Bi2AsSe3 (P-3m1) was studied in ML-r2SCAN+rVV10, where its plasma frequency equals 0.4 eV. Within ML-r2SCAN, a-Ge43B34Al23 (remark: a learned potential made the glass) is found to have an E_form of 0.1 eV per atom. GaCo2MnN (P4/mmm) was studied in ML-r2SCAN, where its ΔEf equals -0.2 eV per atom. Within ML-r2SCAN, IrRuLaBa3O9 (P6_3mc) is found to have an effective mass of a hole (m*h) of 6 mₑ. Within ML-r2SCAN, the Co–Mn exchange defect in Mn2CoS4 (Fd-3m) (charge: 0) is found to have a formation energy of a close antisite pair of 0.5 eV. Within an ML model of the study of a defect (r2SCAN+rVV10, against HSE06's band edges, with one trapped carrier's self-interaction removed), a Cu(Al) center in AlSeI (Pnma) (remark: further charges may be stable) is found to have a ΔHf of the defect at EF = E_VBM + Eg/2 in its most favorable growth limit of 0.6 eV. Within ML-HSE06, CsSnO5As (Pna2_1) is found to have a ΔEf of -1.6 eV per atom. Within ML-r2SCAN, amorphous Si48Al30Y22 oxynitride with 25% N (remark: a learned potential made the glass) is found to have a predicted band gap Eg including band-tail states of 3.6 eV. a bcc Cr (110)/trigonal Ga2O3 (01-11) Schottky contact was studied in ML-r2SCAN+rVV10 with HSE06 band edges (remark: this method failed a lab check), where its n-type Schottky barrier equals 0.3 eV. Within ML-r2SCAN with hybrid band edges, the amorphous In0.7Ti0.3ON0.43/1L-WSe2 interface (remark: a learned potential made the glass; this method failed a lab check) is found to have a ΔEc (In0.7Ti0.3O1N0.43 relative to WSe2) of -0.7 eV. Ca2YTaO6 (P63mc) was studied in ML-r2SCAN, where its predicted band gap equals 4.2 eV. Within ML-r2SCAN, the (10-1) facet of V3CsSe2S (P2_1/m) is found to have a surface energy per unit area of 0.2 J/m^2.